Estimates for ideal, clean interfaces

Compound & Functional & Work of interfacial separation [J/m2] \\
\hline
film of Ru (10-10) on RhTe (10-10) & ML-r2SCAN+rVV10 & 2.39 \\
film of Ti (10-10) on Mo5Si3 (100) & ML-r2SCAN+rVV10 & 4.72 \\